Q: What does ML-r²SCAN+rVV10 give for Tl2Zn5SnSe8 (C2/c)?
A: The bulk modulus is 38.9 GPa.

Task: estimate the ML-r²SCAN, quasi-harmonic to first order result for monoclinic Ta2RhTe6 (C2/m).
Answer: mean linear thermal expansion at 300 K by r2SCAN 13.9 10⁻⁶/K